Estimates, from a fitted model

# ML-estimated bulk modulus B [gigapascals]; ML-estimated Debye temperature [kelvin]
BiH2 = 17.5, 153
Cu6Ge6Y = 109, 363
Ba5V2Sb8 (barium vanadium antimonide) = 37.1, 181
SnN3 (tin nitride) = 70, 398
AgV(SiO3)2 = 125, 497
Fe2Pt2Zn2O9 (iron platinum zinc oxide) = 177, 409
Ir0.58Pd0.36Te0.12Se1.88 = 76, 213
Rb5Li5Si2S9 = 24.0, 245
Sr2CaZn2(BiO4)2 = 72, 314
intermetallic Ga2.96In0.04Ni5 = 164, 375
TiSO4 = 34.5, 402
intermetallic Ir0.3Fe0.7 = 188, 351
KSrF3 (potassium strontium fluoride) = 43.7, 336
Y0.992Gd0.008As0.994P0.006O4 = 142, 484
Nd2Mn2O7 (neodymium manganese oxide) = 185, 521
CeAlAu = 80, 206
Ba0.89Sr0.11ZrO3 (barium strontium zirconium oxide) = 153, 533
AlGe3 (aluminum germanide) = 68, 325
Nb2As2PdO11 = 57, 366
Au0.37Pd0.63Te2 (gold palladium telluride) = 58, 188
K0.31Cs0.69F (potassium cesium fluoride) (Fm-3m) = 27.3, 202
Ba50C2 = 9.4, 106
PtH (platinum hydride) = 215, 262
P21/m BaSr(CO3)2 = 54, 349
intermetallic Sn0.08Al0.72Co6.32W0.88 = 209, 442
Ca0.74La0.26MnO3 (calcium lanthanum manganese oxide) = 181, 606
Rb(FeSb3)4 = 83, 276
W2Si (tungsten silicide) = 293, 403
I4/mmm LiMgBP2 = 47.5, 409
intermetallic CaZr6 = 74, 275
As4PH4BrO6 = 20.4, 226
RuB4 (ruthenium boride) = 275, 805